Estimates for ideal, clean interfaces

{"formula": "R-3m Y2C(0001) on P63/mmc Tc(10-10)", "xc": "ML-r2SCAN+rVV10", "ideal work of separation (W_sep) [J/m2]": 3.36}
{"formula": "γ′-Cu3Al (100) on cubic Ti2C (111)", "xc": "ML-r2SCAN+rVV10", "ideal work of separation (W_sep) [J/m2]": 4.09}
{"formula": "tetragonal HfH2 (101) on tetragonal ScPO4 (100)", "xc": "ML-r2SCAN+rVV10", "remark": "this method failed a lab check: work of separation", "ideal work of separation (W_sep) [J/m2]": 1.15}
{"formula": "Pm-3m K3OI(100) on F-43m BeTe(110)", "xc": "ML-r2SCAN+rVV10", "ideal work of separation (W_sep) [J/m2]": 0.51}
{"formula": "orthorhombic SrSn (010) on monoclinic MgMoO4 (110)", "xc": "ML-r2SCAN+rVV10", "remark": "this method failed a lab check: work of separation", "ideal work of separation (W_sep) [J/m2]": 0.57}
{"formula": "La(001) on Si3N4(10−10) (α-silicon nitride structure)", "xc": "ML-r2SCAN+rVV10", "remark": "this method failed its lab check", "separation work [J/m2]": 3.52}
{"formula": "hexagonal WC (10-10) on cubic Si (100)", "xc": "ML-r2SCAN+rVV10", "remark": "this method failed a lab check: work of separation", "ideal work of separation (W_sep) [J/m2]": 3.32}
{"formula": "orthorhombic PdF4 (110) on rhombohedral AgScO2 (0001)", "xc": "ML-r2SCAN+rVV10", "ideal work of separation (W_sep) [J/m2]": 1.67}
{"formula": "orthorhombic Cu2GeTe3 (010) on hexagonal YB2 (10-10)", "xc": "ML-r2SCAN+rVV10", "ideal work of separation (W_sep) [J/m2]": 2.04}
{"formula": "TaB (101) (CrB type) covered by Ag (001)", "xc": "ML-r2SCAN+rVV10", "remark": "this method has passed no lab check, and failed one on pairs that react", "separation work [J/m2]": 2.33}
{"formula": "hexagonal NbSe2 (0001) on monoclinic BaBiO3 (001)", "xc": "ML-r2SCAN+rVV10", "remark": "this method failed a lab check: work of separation", "ideal work of separation (W_sep) [J/m2]": 0.45}
{"formula": "chalcopyrite MgGeAs2 (110) on rhombohedral RbHoO2 (10-11)", "xc": "ML-r2SCAN+rVV10", "ideal work of separation (W_sep) [J/m2]": 1.03}